Estimated by a model fitted to DFT

Te at a site normally held by F directly beside Sc on the Ca sublattice in fluorite CaF2 was studied in ML-HSE06, where its binding energy for all-neutral constituents equals 5.23 eV. Within surrogate HSE06, P substituting for Cu paired with C substituting for O at nearest-neighbour distance in cuprite Cu2O is found to have a binding energy (positive if they attract) (Fermi level at the valence band's top) of 1.67 eV. Within ML-predicted HSE06, Al on the Mo site next to Be at a Mo site in molybdenite (MoS2) [P63/mmc] is found to have a binding energy when E_F lies at mid-gap of 0.16 eV. Within ML-estimated r2SCAN meta-GGA, vanadium diffusing interstitially in tetragonal ZrSiO4 [I4_1/amd, #141] (zircon-type, 2+ charge state) is found to have a migration barrier of 0.91 eV. The Li_Ta–V_Ta complex in Ta [Im-3m] (bcc) was studied in ML-r2SCAN, where its diffusion barrier equals 0.81 eV. Within ML-HSE06, Sr occupying one Hf site in the first coordination shell of a single Ba atom replacing Hf in monoclinic HfO2 [P21/c] (remark: shallow levels aren't counted) is found to have a transition level above valence band (-2/-4) of 2.27 eV. Within ML-HSE06, W substituting for Zr next to substitutional Sb on the Zr site in monoclinic ZrO2 is found to have a E_B (neutral) of 0.63 eV. Within ML-predicted HSE06, N on Ge's site next to interstitial Be in germanium (remark: shallow levels aren't counted) is found to have a +1/-1 thermodynamic level (from VBM) of 0.58 eV. A single W atom replacing Ge adjacent to an interstitial N atom in α-quartz GeO2 was studied in ML-HSE06 (remark: shallow levels aren't counted), where its +3/+2 level relative to the VBM equals 0.72 eV. Boron substituting for lanthanum paired with yttrium replacing a lanthanum atom in hexagonal La2O3 [P-3m1] was studied in ML-predicted HSE06, where its neutral binding energy equals 0.22 eV. Within ML-estimated HSE06, vacancy-mediated Hf_Si (V_Si partner) carrying total charge +1 in SiC [F-43m] (3C) is found to have a migration barrier of 5.29 eV. Within ML-estimated HSE06, P at a site normally held by Si as a nearest neighbour of the C-on-Si substitution in Si-I is found to have a binding energy with pair and constituents neutral of -0.09 eV. Substitutional Cu on the In site as a nearest neighbour of N at a site normally held by O in bixbyite In2O3 [Ia-3] was studied in estimated HSE06, where its energy released by the reaction Cu_In(-1) + N_O(0) → Cu_In–N_O(-1) equals 1.36 eV. A single H interstitial as a nearest neighbour of a single N interstitial in wurtzite ZnO was studied in ML-predicted HSE06, where its binding energy (positive if they attract) (Fermi level at mid-gap) equals 1.25 eV. The N_O-Ta_Ga complex in crystalline InGaZnO4, with Ga and Zn ordered in rows was studied in ML-estimated HSE06, where its binding energy (attraction positive) for N_O(-1) + Ta_Ga(+2) → N_O–Ta_Ga(+1) equals 1.17 eV. Within ML-predicted HSE06, Hf substituting for Ga and C on the Ga sublattice on neighbouring sites in wurtzite GaN is found to have a complex binding energy with E_F at the valence band's top of -0.12 eV. Within ML-estimated HSE06, the nearest-neighbour configuration of P occupying one C site and Ni at an interstitial site in cubic diamond (C) is found to have a complex binding energy with E_F at the conduction band's bottom of 2.24 eV. Within estimated r2SCAN, interstitial H, q = -1 in zinc-blende BAs is found to have an activation energy for migration of 1.12 eV. Within surrogate HSE06, the nearest-neighbour pair of substitutional Be on the Ga site and one As atom in place of a host O atom in β-Ga2O3 is found to have a binding energy with the Fermi level at the host's own trapped hole's level of 2.31 eV. Within ML-estimated HSE06, Ta at an Al site beside S in place of one O atom in α-Al2O3 (remark: shallow levels aren't counted) is found to have a 0/-1 level, VBM-referenced of 7.18 eV. Interstitial C next to a Na atom at an interstitial site in anatase TiO2 was studied in estimated HSE06, where its charge-conserving binding energy for C_i(+1) + Na_i(+1) → C_i–Na_i(+2) equals 0.05 eV. Within ML-predicted HSE06, a nearest-neighbor pair of the oxygen vacancy and yttrium in place of one cerium atom in fluorite CeO2 is found to have a binding energy (positive if they attract) (Y_Ce(-1) + v_O(+2) → Y_Ce–v_O(+1)) of 0.6 eV. Vacancy-mediated Cl_O (V_O partner) [-1] in HfSiO4 [I41/amd] (zircon-type) was studied in ML-predicted r2SCAN, where its hopping barrier for long-range diffusion equals 4.45 eV. C on O's site next to Li on Si's site in α-quartz SiO2 was studied in estimated HSE06, where its energy lowering upon pairing, C_O(0) + Li_Si(-1) → C_O–Li_Si(-1) equals 4.97 eV. Within ML-estimated HSE06, the C_Y-Hf_Y complex in bixbyite Y2O3 (remark: shallow levels aren't counted) is found to have a -3/-4 level, VBM-referenced of 5.25 eV. Within ML-estimated HSE06, Ti occupying one Al site next to Fe substituting for Al in wurtzite AlN [P63mc] is found to have a binding energy (positive if they attract) (Fermi level at mid-gap) of 0.25 eV. Within surrogate HSE06, Ga on Sc's site next to Ta on Sc's site in C-type Sc2O3 is found to have a defect-pair binding energy for Ga_Sc(0) + Ta_Sc(+2) → Ga_Sc–Ta_Sc(+2) of 0.25 eV. Within surrogate HSE06, S migration by the interstitial mechanism in CdTe [F-43m] (zinc-blende, charge +1) is found to have a hopping barrier for long-range diffusion of 0.69 eV. I substituting As and migrating via a As vacancy carrying total charge +1 in In0.5Ga0.5As, with In and Ga in alternate (001) planes (the real alloy is mostly random) was studied in estimated HSE06, where its migration energy equals 2.67 eV. The Ca_Sn-Ga_O complex in rutile SnO2 was studied in ML-estimated HSE06, where its complex binding energy, Ca_Sn(-2) + Ga_O(+1) → Ca_Sn–Ga_O(-1) equals 1.79 eV. Within estimated HSE06, the Cu_i-N_i pair in Hf0.5Zr0.5O2 in hafnia's polar orthorhombic form, with Hf and Zr in alternate (001) planes (remark: shallow levels aren't counted) is found to have a ε(+4/+3) above the valence band maximum of 1.54 eV. Within estimated HSE06, a Ge_Si substitution paired with an oxygen atom at an interstitial site in orthorhombic Si2N2O is found to have a charge-neutral pair binding energy of -0.04 eV.